Surrogate-model predictions

Calculations on Pm-3m TiRe(110) on I41/a HfGeO4(112) with estimated r2SCAN+rVV10 (remark: this method failed a lab check: work of separation) yield a separation work of 3.14 J/m2.
Calculations on a film of α-Ta (110) on olivine-type BeAl2O4 (010) with estimated r2SCAN+rVV10 (remark: this method failed a lab check: work of separation) yield a separation work of 1.52 J/m2.
Calculations on Cu(111) on BaSO4(100) (baryte structure) with estimated r2SCAN+rVV10 (remark: this method failed a lab check: a work of adhesion's change between two substrates) yield an ideal work of separation (W_sep) of 0.52 J/m2.
Calculations on a film of orthorhombic Ag3Sn (021) on rhombohedral RbHoSe2 (10-14) with estimated r2SCAN+rVV10 (remark: this method failed a lab check: work of separation) yield a separation work of 0.75 J/m2.
With estimated r2SCAN+rVV10, we obtain for a film of rhombohedral Bi4Se3 (0001) on trigonal AgScSe2 (10-12) (remark: this method failed a lab check: work of separation) a separation work of 0.42 J/m2.
Calculations on a film of orthorhombic Nb2C (100) on α-Ga (001) with estimated r2SCAN+rVV10 yield a separation work of 3.41 J/m2.
With estimated r2SCAN+rVV10, we obtain for a film of orthorhombic V2C (110) on NaCl-type NaH (100) (remark: this method failed a lab check: work of separation) a separation work of 1.13 J/m2.
Calculations on I4/m Nb5Se4(110) on Fm-3m Co2FeAl(111) with estimated r2SCAN+rVV10 yield a separation work of 2.25 J/m2.
Calculations on a film of tetragonal Y2BiO2 (001) on tetragonal TaP (103) with estimated r2SCAN+rVV10 yield a separation work of 2.56 J/m2.
Calculations on a film of rhombohedral Y2C (0001) on TiO2 (100) (P42/mnm) with estimated r2SCAN+rVV10 (remark: this method failed a lab check: work of separation) yield a separation work of 2.53 J/m2.
Calculations on a film of cubic LaPd3 (111) on B2 SmRh (111) with estimated r2SCAN+rVV10 yield a separation work of 2.66 J/m2.
With estimated r2SCAN+rVV10, we obtain for a film of monoclinic Co2Al9 (001) on α-Ta (110) a separation work of 4.28 J/m2.
Calculations on a film of hexagonal Hf (0001) on B2 ThTe (110) with estimated r2SCAN+rVV10 yield a separation work of 2.47 J/m2.
Calculations on a film of CsCl-type TiTc (100) on hexagonal ZrB2 (0001) with estimated r2SCAN+rVV10 yield a separation work of 6.05 J/m2.
With estimated r2SCAN+rVV10, we obtain for molybdenum disilicide-type WSi2 (110) with a Ru (0001) overlayer (remark: this method has passed no lab check, and failed one on pairs that react) an ideal work of separation (W_sep) of 4.98 J/m2.
Calculations on a film of cubic TaC (100) on cubic MgTe2 (100) with estimated r2SCAN+rVV10 (remark: this method failed a lab check: work of separation) yield a separation work of 0.82 J/m2.
With estimated r2SCAN+rVV10, we obtain for a film of hexagonal MgB2 (10-11) on hexagonal MoP (0001) a separation work of 4.72 J/m2.
With estimated r2SCAN+rVV10, we obtain for a film of face-centered cubic Au (110) on monoclinic YNbO4 (010) (remark: this method failed a lab check: work of separation) a separation work of 0.57 J/m2.
Calculations on a film of hexagonal Re (10-10) on face-centered cubic Ag (100) with estimated r2SCAN+rVV10 yield a separation work of 3.34 J/m2.
With estimated r2SCAN+rVV10, we obtain for a film of fcc Cu (111) on cubic Pd3Sn (110) a separation work of 3.09 J/m2.
Calculations on P63/mmc NiSb(0001) on Im-3m Nb(100) with estimated r2SCAN+rVV10 yield a separation work of 4.62 J/m2.
Calculations on I4/mcm CoSn2(101) on I4/mmm TiGa3(101) with estimated r2SCAN+rVV10 yield a separation work of 2.04 J/m2.
Calculations on a film of cubic TaN (100) on monoclinic BiVO4 (010) with estimated r2SCAN+rVV10 (remark: this method failed a lab check: work of separation) yield a separation work of 2.31 J/m2.
With estimated r2SCAN+rVV10, we obtain for a film of tetragonal Hf5Te4 (110) on cubic NdSe (100) a separation work of 0.9 J/m2.